YS on top of InAlAs2 (001) by ML-r²SCAN => interface energy 0.14 J/m²
MgRh on top of 4H-SiC (000-1) by ML-r2SCAN with HSE06 band edges (remark: this method failed a lab check) => electron barrier 1.74 eV
Eu2Pt2In (space group C2/c, #15) by ML-GGA-PBEsol => formation energy -0.92 eV/atom
BiSb7Zr8O32 (space group Cmm2, #35) by ML-HSE => predicted band gap 2.55 eV
a-SiO2/(V,P)Ox/a-HfO2 (V:P = 75:25 in the interlayer) by ML-r²SCAN (remark: a learned potential made the glass; this method failed a lab check; the HfO2 is largely crystalline) => threshold shift -0.303 V
RuAl (110) on top of Na2O (111) by ML-r2SCAN+rVV10 (remark: this method failed a lab check) => work of separation 0.61 J/m²
TiN (001) on top of polar orthorhombic hafnia-type ZrO2 (110) by ML-r2SCAN+rVV10 with HSE06 band edges => electron barrier 1.53 eV
LaZrAlO5 (space group P31, #144) by ML-r²SCAN => hole mass 2.77 m_e
58.7Nb2O5–24.8La2O3–16.5SiO2 glass (mol%) by ML-r²SCAN (remark: a learned potential made the glass) => static dielectric constant 20.7
LiNbWB6 (space group P-6m2, #187) by ML-r²SCAN => shear modulus 219 GPa
BaO3 (space group Aea2, #41), at 300 kelvin by ML-r²SCAN => isotopically pure lattice thermal conductivity 1.88 W/(m K)
Mg2TaZn4CrRhO13 (space group P-1), at 300 K by ML-r²SCAN => isotopically pure lattice thermal conductivity 5.6 W/(m K)
(010) Ti3SiO8 surface (space group Cmmm, #65) by ML-r²SCAN => surface energy 0.75 J/m2
ZnGeP2 (100)/zinc-blende BN (110) by ML-r2SCAN+rVV10 with HSE06 band edges => valence offset (film less substrate) 2.14 eV
Ca2SnS4 (space group Pnma), interstitial S, in the growth that favours it most by ML-r2SCAN with HSE06 band edges (remark: further charges may be stable) => formation energy with Fermi level in mid gap 1.00 eV
Ta2VCo20Cu6 (space group Fm-3m, #225) by ML-r²SCAN => bulk modulus 197 GPa